ML estimates for possibly hypothetical materials (not calculations)

When InNbAl2 in #139 is calculated with ML-r²SCAN, the intraband plasma frequency is 1.93 eV.
We ran ML-r2SCAN+rVV10 on W-terminated ditungsten boride (001) (CuAl2 structure) with a ruthenium (0001) overlayer (remark: this method failed a lab check) and found that its ideal work of separation (W_sep) is 6.14 J m-2.
We ran ML-r²SCAN on Sr3Ca2Te3O2 in I-42d and found that its heat of formation is -2.39 eV atom⁻¹.
We ran ML-r²SCAN on a neutral O vacancy in Cu2CoTeO6 in I212121 (O-rich) and found that its energy of formation is 2.40 eV.
When Sr3Sb2Te3Se3 in #15 is calculated with ML-r2SCAN+rVV10 (remark: without LO-TO splitting), the highest Γ-point phonon frequency is 184 cm^-1.
When ScSe3 in #63 is calculated with ML-r²SCAN (remark: without LO-TO splitting), the highest Γ-point phonon frequency is 263 cm^-1.
We ran ML-r²SCAN on the (11-2) surface of Ba2In2Bi2P in C2/m and found that its surface energy σ is 0.38 J m-2.
We ran ML-r2SCAN+rVV10 on Y2InSe in P63/mmc and found that its bulk elastic modulus is 67 GPa.
When lanthanum indate (010) (orthorhombic perovskite structure) with a platinum (001) overlayer is calculated with ML-r2SCAN+rVV10 (remark: this method failed a lab check), the ideal work of separation (W_sep) is 2.21 J m-2.
We ran ML-r2SCAN+rVV10 on Fm-3m Ag(100) on P63/mmc Ti2AlC(0001) (remark: this method failed a lab check) and found that its separation work is 3.36 J m-2.
When hexagonal lanthanum (0001)/Bi2GeTe4 (0001) is calculated with ML-r2SCAN+rVV10 with HSE06 band edges (remark: this method failed a lab check), the electron barrier height is -0.32 eV.
When BiIn2O3F3 in P-1 is calculated with ML-r2SCAN and HSE06, the electronic dielectric constant is 3.59.
When tin replacing indium (Sn(In)) in GaInCuAgTe4 in #82 is calculated with ML-r2SCAN+rVV10 with HSE06 band edges (remark: further charges may be stable), the charge-state transition level (+/0) referenced to the VBM is 0.69 eV.
When a-Sn19Ge35Si6Te40 is calculated with ML-r2SCAN+D3 (remark: a learned potential made the glass), the formation energy per atom (ΔE_f) is -0.02 eV atom⁻¹.
We ran ML-HSE06 + spin-orbit coupling on an In0.0625Al0.875Ga0.0625N/In0.0625Al0.8125Ga0.125N heterostructure, coherently strained to (0001)-oriented Al0.625Ga0.375N (remark: this method failed a lab check) and found that its E_c(second layer) - E_c(first layer) is -0.11 eV.
When the (001) surface of NiTaSe in P4/nmm is calculated with ML-r2SCAN+D4, the electron work function is 4.47 eV.
We ran ML-r2SCAN with hybrid band edges on an a-La0.9Al0.1O1.5/gallium nitride stack (remark: a learned potential made the glass; this method failed a lab check) and found that its conduction band offset (CBO, the insulator relative to the semiconductor) is 1.82 eV.
When GaPdY3Se7 in #173 is calculated with ML-r²SCAN, the electron band mass is 2.8 m₀.
When BaO-terminated barium titanate (001) (cubic perovskite structure) with a chromium (110) overlayer is calculated with ML-r2SCAN+rVV10 with HSE06 band edges, the electron barrier height is 0.37 eV.
We ran ML-r²SCAN on SrBiYP6 in P312 (at 300 K) and found that its lattice thermal conductivity κ_pure of isotopically pure material is 3.3 W/(m·K).
When an a-Sc2Si2O7/AlGaAs2 stack is calculated with ML-r2SCAN with hybrid band edges (remark: a learned potential made the glass; this method failed a lab check), the conduction band offset (CBO, the insulator relative to the semiconductor) is 1.94 eV.
We ran ML-r²SCAN on an isolated Ag impurity in Ti in #194 and found that its enthalpy of solution from the pure element is 0.43 eV.
When Si and Rh on each other's sites in Mg2Rh3Si in P63/mmc (charge: 0) is calculated with ML-r²SCAN, the formation energy of a close antisite pair is 1.51 eV.
When the (010) surface of Li3B in #63 is calculated with an ML model of the study of adsorption in HSE06+D4 (starting from r2SCAN's structures), the HSE06+D4 adsorption energy of oxygen is -2.31 eV.